Estimates, from a fitted model

# ML-estimated forbidden gap [electronvolts]; ML-estimated thermal conductivity [W/(m K)]; ML-estimated volume per atom [Å³]; ML-estimated linear thermal expansivity [ppm/°C]
C<sub>9</sub>F<sub>4</sub>S<sub>3</sub> 2.84, 2.81, 14.4, 29.5
BeSn0.2Ge0.8Sb2 0.58, 10.4, 25, 6.8
CuO<sub>8</sub>P<sub>2</sub>Se 2.98, 3.06, 12.5, 13.0
Fe<sub>0.92</sub>Ru<sub>0.08</sub>AsS 0.19, 9.9, 14.6, 9.8
Cd<sub>0.7</sub>Cu<sub>0.3</sub>HClO 3.02, 1.89, 14.5, 14.1
NaRbSe 2.70, 1.27, 31, 32.1
RbGe2F7 6.20, 1.36, 15.8, 23.0
Mn0.01Cs0.99SmGeSe4 2.17, 0.74, 31, 18.4
B<sub>6</sub>H<sub>4</sub>Ni<sub>2</sub>O<sub>15</sub>Ti 3.16, 3.45, 8.9, 10.4
Zn2TeWO7 [P21] 4.12, 1.27, 13.9, 11.3
B2Pb6WO12 2.96, 0.86, 15.6, 16.9
GeLi<sub>2</sub>Se<sub>4</sub>Sr 2.54, 1.54, 24, 18.2
ScFe<sub>0.8</sub>Cu<sub>0.2</sub>Ca<sub>0.03</sub>O<sub>2</sub> 2.25, 3.89, 11.6, 8.5
K<sub>0.4</sub>Rb<sub>1.6</sub>BaNb<sub>2</sub>Se<sub>11</sub> 1.56, 0.57, 30, 24.1
LiVNiS4 0.41, 1.68, 17.1, 17.7
Rb2Hg2Te3 1.68, 0.364, 37, 27.1
As<sub>5</sub>KS<sub>8</sub> 2.18, 1.16, 24, 25.1
Rh<sub>2</sub>S<sub>4</sub>SeZn<sub>2</sub> 1.30, 3.31, 18.0, 9.2
HgTeBr<sub>0.4</sub>Cl<sub>0.6</sub> 2.03, 0.385, 31, 26.9
Ga<sub>2.4</sub>Fe<sub>0.6</sub>Re<sub>2</sub>O<sub>9</sub> 1.03, 4.01, 11.1, 5.4
CdSnSb2 0.09, 3.41, 34, 5.8
Ag<sub>2</sub>O<sub>4</sub>PRb 3.11, 0.92, 15.2, 16.3
Cs<sub>1.7</sub>Rb<sub>0.3</sub>SO<sub>4</sub> 7.06, 0.87, 19.7, 34.6
K3LaP2 1.33, 1.41, 32, 24.9
SrLa2ZnO5 4.75, 1.93, 14.6, 14.0
NaFeCr4O8 1.92, 5.2, 10.6, 8.4
LiZnP<sub>0.95</sub>As<sub>0.05</sub> 2.04, 6.3, 16.2, 15.5
LaBiSe<sub>1.2</sub>S<sub>0.8</sub>O 0.61, 1.40, 24, 14.8
SrSbClO2 3.60, 1.48, 19.1, 17.2
Ga<sub>1.01</sub>Fe<sub>0.99</sub>O<sub>3</sub> 2.26, 9.7, 10.3, 8.8
KHgAs<sub>0.75</sub>P<sub>0.25</sub> 0.24, 1.09, 29, 25.0
SnS<sub>1.2</sub>Se<sub>0.8</sub> 1.72, 4.11, 24, 11.6